These calculated values have been blurred a little, so none is exact

At the approximate HSE06 level, a nearest-neighbor pair of substitutional Al on the Y sublattice and Al at an Y site in bixbyite Y2O3 shows a binding energy evaluated at mid-gap of 0.55 eV.
According to approximate HSE06, Ge at a site normally held by Zr paired with one Y atom in place of a host Zr atom at nearest-neighbour distance in monoclinic ZrO2 has a binding energy in the neutral charge state of 0.66 eV.